Estimates, from a fitted model

For each compound: ML-estimated band gap [electron-volts]; ML-estimated atomic volume Ω [Å³ per atom]; ML-estimated Young's modulus [GPa]; ML-estimated thermal conductivity [W/(m K)]
Rb2MgSi3Se8, 2.90, 28.6, 27.4, 0.75
magnesium tin oxide (MgSnO3), 4.58, 11.13, 228, 11.5
Mg1.95Cd0.05Pb intermetallic, 0.14, 26.7, 57, 3.08
Cs6K3Eu3TlCl21, 2.45, 34.1, 19.7, 0.83
strontium rhenium hydride (SrReH9), 3.73, 9.66, 44.5, 2.23
gadolinium oxide (GdO6), 1.92, 14.42, 40.2, 1.86
K4GeP4O12, 6.12, 15.27, 49.3, 1.61
Bi0.14Sb1.86Se2.73S0.27, 1.09, 26.8, 36.3, 0.67
lithium ruthenium tungsten oxide (Li2Ru0.03W1.97O7), 3.35, 12.29, 82, 2.14
Rb1.54Cu5.6Ti2.4O16, 1.63, 13.53, 89, 2.26
InBrO2I2, 1.99, 27.0, 27.1, 1.11
zinc tin bismuth sulfide (ZnSn2Bi4S9), 1.08, 24.4, 51, 0.68
Pb0.59SeSn0.41, 0.10, 28.1, 69, 1.24
PdFeS2, 0.55, 17.94, 75, 10.0
zinc indium cobalt selenide (Zn3In6CoSe13), 1.67, 26.3, 51, 1.86
Ta2CoSe2O4, 1.31, 15.09, 125, 3.00